# A fitted model's guesses for possibly hypothetical materials (not calculations)

[ML-DFT-r2SCAN] LaPt₆Ga₄ [Cmc2₁, #36]: B/G = 3.68
[ML-DFT-r2SCAN] TiPtCo₆ [P4/mmm, #123]: B/G = 2.23
[ML-DFT-r2SCAN] CsUPO₆ [P2₁/c, #14]: B/G = 2.01
[ML-DFT-r2SCAN] YZn₂CuGe₂ [Fm3̄m, #225]: B/G = 2.52
[ML-r²SCAN+rVV10] H₃SbO₄ [Cmc2₁, #36]: B/G = 1.72
[ML-DFT-r2SCAN] Ti₂V₄Cu₃Si₉ [Cmm2, #35]: B/G = 1.44
[ML-DFT-r2SCAN] La₂Zn₃IrSi₄ [P4̄m2, #115]: B/G = 2.22
[ML-DFT-r2SCAN] Ba₃Pd₄Ta₄ [Immm, #71]: B/G = 2.83
[ML-DFT-r2SCAN] Ga₄FeNb₂ [P1̄, #2]: B/G = 1.87
[ML-DFT-r2SCAN] MoCrC₂ [Pmm2, #25]: B/G = 1.29
[ML-DFT-r2SCAN] Th₃TlC [Pm3̄m, #221]: B/G = 1.72
[ML-DFT-r2SCAN] K₃NiPoSe₂S₂ [Pm, #6]: B/G = 2.00
[ML-r²SCAN+rVV10] Sr₂NiP₂ [C2/m, #12]: B/G = 1.60
[ML-DFT-r2SCAN] NaMoRe₂O₆ [P1, #1]: B/G = 2.25
[ML-DFT-r2SCAN] RbSbF₆ [Ia3̄, #206]: B/G = 2.27
[ML-r²SCAN+rVV10] La₃PSe₂ [C2/c, #15]: B/G = 1.83
[ML-r²SCAN+rVV10] Pr₂BiN [P4/nmm, #129]: B/G = 2.64
[ML-DFT-r2SCAN] MnGeRhSe₄ [Cm, #8]: B/G = 2.01
[ML-DFT-r2SCAN] Cu₃SSe₄ [I4̄2m, #121]: B/G = 3.57
[ML-DFT-r2SCAN] Y3Ga8 [Fd-3m]: B/G = 1.95
[ML-DFT-r2SCAN] V₂UAlB₈ [P6/mmm, #191]: B/G = 1.182
[ML-DFT-r2SCAN] Fe₆Ni₅Ge [Cmmm, #65]: B/G = 2.54
[ML-DFT-r2SCAN] Ba₃InSn₂O₉ [P3̄m1, #164]: B/G = 1.89
[ML-DFT-r2SCAN] Zn4Si3Ni13Os2 [Fmmm]: B/G = 2.56
[ML-DFT-r2SCAN] Zr2Ni2In [P4/mbm]: B/G = 2.13
[ML-DFT-r2SCAN] ScMg2In3 [Cmmm]: B/G = 1.74
[ML-r²SCAN+rVV10] PdGeAs₂ [Pm3̄m, #221]: B/G = 3.99
[ML-r²SCAN+rVV10] Ag₂CdSiTe₂S₂ [C2, #5]: B/G = 3.29
[ML-DFT-r2SCAN] Sc₃AgCu₃Si₂ [P6̄2m, #189]: B/G = 1.83
[ML-DFT-r2SCAN] Au₂TlSn [Fm3̄m, #225]: B/G = 8.03
[ML-DFT-r2SCAN] CoMn₂Ga₅ [I4/mmm, #139]: B/G = 1.68
[ML-DFT-r2SCAN] Sc₁₁Ga₂₀Ni₃Ag [Cmcm, #63]: B/G = 1.58